Task: estimate the ML-HSE06 result for Mg4Sb2Se7 in P-1.
Answer: estimated E_gap 1.63 eV